| Formula | Space group | Case | Theory | Remark | Result |
|---|---|---|---|---|---|
| SrW4O9 | P321 | interstitial Co, in the growth that favours it most | ML-r2SCAN with HSE06 band edges | further charges may be stable | defect formation energy at mid-gap 1.67 eV |
| BaGaF5 (barium gallium fluoride) | P212121, orthorhombic | praseodymium substitutional on gallium, in the growth that favours it most | ML-r2SCAN with HSE06 band edges | further charges may be stable | defect formation energy at mid-gap 1.49 eV |
| ScSbO3 | P21/c | Pr on Sb's site | an ML model of the study of a defect (r2SCAN+rVV10, against HSE06's band edges) | further charges may be stable | formation energy of the defect with the Fermi level at mid-gap, under growth conditions that favour it 1.40 eV |
| Zr3O3N2 | Cm, monoclinic | zirconium vacancy defect, in the growth that favours it most | ML-r2SCAN with HSE06 band edges | further charges may be stable | defect formation energy at mid-gap 6.55 eV |
| Cu2CoScO5 (copper cobalt scandium oxide) | P21, monoclinic | zirconium substitutional on cobalt, in the growth that favours it most | ML-r2SCAN with HSE06 band edges | further charges may be stable | defect formation energy at mid-gap 1.41 eV |
| ScSbS3 | Pnma, orthorhombic | sulfur on the antimony site, in the growth that favours it most | ML-r2SCAN+rVV10 with HSE06 band edges | further charges may be stable | defect formation energy at mid-gap 1.30 eV |
| Ba2Ca(BO3)2 | C2/m | Si on B's site, in the growth that favours it most | ML-r2SCAN with HSE06 band edges | further charges may be stable | defect formation energy at mid-gap 1.50 eV |
| RaMgF4 (radium magnesium fluoride) | Cmc21, orthorhombic | fluorine vacancy defect, in the growth that favours it most | ML-r2SCAN with HSE06 band edges | further charges may be stable | defect formation energy at mid-gap -1.83 eV |
| Ag6SnWSe8 (silver tin tungsten selenide) | F-43m, cubic | fluorine substitutional on selenium, in the growth that favours it most | ML-r2SCAN with HSE06 band edges | further charges may be stable | defect formation energy at mid-gap 1.17 eV |
| ScInO3 | R-3 | F on O's site, in the growth that favours it most | ML-r2SCAN with HSE06 band edges | further charges may be stable | defect formation energy at mid-gap -0.28 eV |
| Ba3Ta6C4O26 | P-62m, hexagonal | tantalum on the carbon site, in the growth that favours it most | ML-r2SCAN with HSE06 band edges | further charges may be stable | defect formation energy at mid-gap 0.61 eV |
| As2S15 | C2/c | N on S's site | an ML model of the study of a defect (r2SCAN+rVV10, against HSE06's band edges) | further charges may be stable | formation energy of the defect with the Fermi level at mid-gap, under growth conditions that favour it 2.51 eV |
| Cu2CdSiSe2S2 | C2 | Br on S's site, in the growth that favours it most | ML-r2SCAN with HSE06 band edges | further charges may be stable | defect formation energy at mid-gap 1.06 eV |
| Ga5P3Se3 | Pmm2, orthorhombic | carbon substitutional on phosphorus, in the growth that favours it most | ML-r2SCAN with HSE06 band edges | further charges may be stable | defect formation energy at mid-gap 1.41 eV |
| Y4GeO8 | C2/m, monoclinic | praseodymium substitutional on yttrium, in the growth that favours it most | ML-r2SCAN with HSE06 band edges | further charges may be stable | defect formation energy at mid-gap 0.26 eV |
| InSnI3 (indium tin iodide) | R-3, rhombohedral | hydrogen interstitial | an ML model of the study of a defect (r2SCAN+rVV10, against HSE06's band edges) | further charges may be stable | formation energy of the defect with the Fermi level at mid-gap, under growth conditions that favour it 1.14 eV |
| EuSi2O2N2 | P1, triclinic | europium vacancy defect, in the growth that favours it most | ML-r2SCAN with HSE06 band edges | further charges may be stable | defect formation energy at mid-gap 1.30 eV |
| SbGaP2 | P-4m2, tetragonal | cerium substitutional on antimony, in the growth that favours it most | ML-r2SCAN with HSE06 band edges | further charges may be stable | defect formation energy at mid-gap 2.02 eV |
| lead sulfide (PbS) | Fm-3m, cubic | nickel interstitial | an ML model of the study of a defect (r2SCAN+rVV10, against HSE06's band edges) | further charges may be stable | formation energy of the defect with the Fermi level at mid-gap, under growth conditions that favour it 1.34 eV |
| ordered Al2CSe0.5Te0.5 | I-4, tetragonal | carbon on the tellurium site, in the growth that favours it most | ML-r2SCAN with HSE06 band edges | further charges may be stable | defect formation energy at mid-gap 3.50 eV |
| Mg2Ge | Fm-3m | Ga on Ge's site, in the growth that favours it most | ML-r2SCAN with HSE06 band edges | further charges may be stable | defect formation energy at mid-gap 0.31 eV |
| NaRb7U2O10 | P42/m | H on O's site | an ML model of the study of a defect (r2SCAN, against HSE06's band edges) | further charges may be stable | formation energy of the defect with the Fermi level at mid-gap, under growth conditions that favour it 0.65 eV |
| As2P3Se9 | P21/c, monoclinic | arsenic vacancy defect, in the growth that favours it most | ML-r2SCAN+rVV10 with HSE06 band edges | further charges may be stable | defect formation energy at mid-gap 0.87 eV |
| BaCuCrSe3 (barium copper chromium selenide) | P21/m, monoclinic | barium on the chromium site, in the growth that favours it most | ML-r2SCAN with HSE06 band edges | further charges may be stable | defect formation energy at mid-gap 3.01 eV |